Surrogate-model predictions

* F-43m SiC(110)/Fm-3m NaI(100) interface: estimated r²SCAN+rVV10 work of separation 0.69 J/m²
* P42/nmc ZrO2(001)/Fd-3m ZnAl2O4(100) interface: estimated r²SCAN+rVV10 work of separation 2.62 J/m²
* P63/mcm Hf5Al3N(10-10)/P6/mmm LaZn5(10-10) interface: estimated r²SCAN+rVV10 work of separation 2.8 J/m²
* Fm-3m TiC(100)/Fm-3m TaC(100) interface: estimated r²SCAN+rVV10 work of separation 4.47 J/m²
* Pd(001) bonded to AlPO4(10−12): estimated r²SCAN+rVV10 (remark: this method failed a lab check: a work of adhesion's change between two substrates) work of separation 0.8 J/m²
* P63/mmc La(0001)/Cmcm Pd3Te2(021) interface: estimated r²SCAN+rVV10 work of separation 3.03 J/m²
* Pm-3m TmAu(110)/I41/a CaMoO4(001) interface: estimated r²SCAN+rVV10 (remark: this method failed a lab check: work of separation) work of separation 1.58 J/m²
* P-62m Pt2Ge(10-11)/I4/mcm Zr2Si(001) interface: estimated r²SCAN+rVV10 work of separation 4.66 J/m²
* C2/m CuAl(001)/Pm-3m SrHg(100) interface: estimated r²SCAN+rVV10 work of separation 2.19 J/m²
* Pnma TiB(001)/Pnma BaCeO3(001) interface: estimated r²SCAN+rVV10 (remark: this method failed a lab check: work of separation) work of separation 2.79 J/m²
* I4/mmm Y2BiO2(101)/P6/mmm ZrB2(11-20) interface: estimated r²SCAN+rVV10 work of separation 1.79 J/m²
* R32 Ni3Se2(01-12)/Pnnm RuAs2(001) interface: estimated r²SCAN+rVV10 (remark: this method failed a lab check: work of separation) work of separation 1.24 J/m²